formula  symmetry  system  method  remark  result
LaInO3/PbSnO3 heterojunction on a (001) SrZr0.75Sn0.25O3 substrate  -  -  an ML model of a dielectric-dependent hybrid with spin–orbit coupling  this method failed a lab check  CBO (PbSnO3 − LaInO3) -1.39 eV
Y3Mg2In2CuO(010) surface  Amm2  -  ML-r2SCAN+rVV10  -  γ_surf 1.32 J/m^2
CdZnGa3As3S2  Pmn21  (010) surface, from the bulk band edges  ML-r2SCAN+rVV10  -  ionization potential 5.01 eV
Sr11CaP24O72  Pm  -  ML-HSE06  -  estimated E_gap 7.02 eV
Cu3Sn(21-30) surface  P63/mmc  -  ML-r2SCAN  -  γ_surf 1.03 J/m^2
PtGa  Pm-3m  -  ML-r2SCAN  -  modulus of elasticity in shear 23.1 GPa
InGaP2(001)–Ni3Ge interface  -  -  ML-r2SCAN  -  interfacial energy σ 0.65 J/m^2
Nb4N5  Pmma  -  ML-r2SCAN  -  bare plasma frequency ωpl 3.24 eV
Na5LiB6O12  C2  -  ML-r2SCAN  -  effective mass (holes) 12.2 m_0
AlB2P3H12Br4  C2/m  -  ML-r2SCAN+rVV10  -  modulus of elasticity in shear 5.2 GPa
β-Al1.5In0.25Ga0.25O3/β-Al0.75Ga1.25O3 on β-Al0.5In0.25Ga1.25O3(010)  -  -  an ML model of a dielectric-dependent hybrid with spin–orbit coupling  this method failed a lab check  VBO (β-Al1.5In0.25Ga0.25O3 − β-Al0.75Ga1.25O3) -0.23 eV
Zr3Ru–a-Al2O3 interface  -  -  ML-r2SCAN  a learned potential made the glass  unrelaxed work of adhesion 3.35 J/m^2